Estimated by a model fitted to DFT

| compound | symmetry | case | method | remark | result |
|---|---|---|---|---|---|
| bixbyite Y2O3 | - | K_Y-Zr_Y pair | surrogate HSE06 | - | binding energy (positive if they attract) (K_Y(-2) + Zr_Y(0) → K_Y–Zr_Y(-2)) 0.29 eV |
| 2H-WS2 | - | nickel at a tungsten site paired with silicon substituting for tungsten | ML-HSE06 | shallow levels aren't counted | ε(-1/-2) above the valence band maximum 0.74 eV |
| wurtzite AlN | P63mc | 1NN complex of the As_N substitutional defect with Li on the Al sublattice | ML-estimated HSE06 | - | binding energy in the neutral charge state 2.94 eV |
| α-quartz SiO2 | P3221 | nearest-neighbor pair of interstitial O and a Na_i interstitial | ML-HSE06 | shallow levels aren't counted | ε(0/-1) above the valence band maximum 3.26 eV |
| polar orthorhombic HfO2 | - | Ru(i) in the +4 charge state | ML-HSE06 | - | migration barrier 3.32 eV |
| fluorite CaF2 | - | nearest-neighbour pair of Y substituting for Ca and interstitial C | estimated HSE06 | - | pair binding energy (Y_Ca(+1) + C_i(0) → Y_Ca–C_i(+1)) 0.28 eV |
| 3C-GaP | - | K at an interstitial site directly beside one P atom in an interstitial position | ML-HSE06 | shallow levels aren't counted | ε(+1/0) referenced to the valence band edge 0.74 eV |
| C | Fd-3m | S atom at an interstitial site, q = -2, diamond-cubic | estimated r2SCAN | - | activation energy for migration 3.44 eV |
| germanium | - | P-on-Ge substitution and S occupying one Ge site on neighbouring sites | estimated HSE06 | - | binding energy (positive if they attract) (P_Ge(+1) + S_Ge(0) → P_Ge–S_Ge(+1)) 0.92 eV |
| tetragonal SrTiO3 | - | complex of Mo on the Ti sublattice and H at an interstitial site at nearest-neighbour separation | ML-predicted HSE06 | - | stabilization energy of the pair in Mo_Ti(0) + H_i(+1) → Mo_Ti–H_i(+1) -0.03 eV |
| diamond cubic Si | Fd-3m | Na atom at an interstitial site beside a Pd atom occupying a Si site | ML-estimated HSE06 | - | equilibrium binding energy at the valence band's top -0.17 eV |
| YOF | - | S_int [-2], rhombohedral | ML-predicted r2SCAN | - | migration energy 1.87 eV |
| Al2O3 | C2/m | interstitial sulfur diffusion, θ-phase, charge +2 | ML-r2SCAN | - | kinetic barrier to long-range diffusion 0.78 eV |
| WSe2 | P63/mmc | H atom at an interstitial site in the -1 charge state, bulk 2H | ML-predicted r2SCAN | - | long-range migration barrier 0.87 eV |
| TiC | - | Ge(C) diffusing via V(C), rock-salt | ML-predicted r2SCAN | - | migration energy 4.46 eV |
| bixbyite In2O3 | - | +4 state of C_i | ML-predicted HSE06 | - | migration enthalpy 1.82 eV |
| zinc-blende GaSb | - | Lu on Ga's site next to interstitial C | surrogate HSE06 | shallow levels aren't counted | ε(0/-2) referenced to the valence band edge 0.68 eV |
| 3C-SiC | - | O replacing a C atom beside substitutional F on the C sublattice | ML-predicted HSE06 | - | binding energy in the neutral charge state 1.24 eV |
| monoclinic ZrO2 | - | P_Zr-Sc_Zr pair | surrogate HSE06 | - | complex binding energy for total charge -4 -0.29 eV |
| TiO2 | - | +1 state of Co_i, anatase | ML-r2SCAN | - | migration barrier 0.85 eV |
| sinoite (Si2N2O) | - | 1NN complex of one O atom in place of a host Si atom with a single B atom replacing Si | ML-HSE06 | shallow levels aren't counted | E(-1/-2) − E_VBM 4.66 eV |
| HfZrO4 | Pc | zinc at a hafnium site next to an extra, interstitial sodium atom, an ordered alloy | ML-predicted HSE06 | - | binding energy of the pair in charge state 0 0.86 eV |
| wurtzite GaN | - | F_i-Ga_i pair | ML-predicted HSE06 | - | binding energy for E_F pinned at the conduction band's bottom 1.11 eV |
| InGaAs2 | P-4m2 | migration of interstitial Ru, ordered zinc-blende, charge 0 | ML-estimated r2SCAN | - | diffusion barrier 0.6 eV |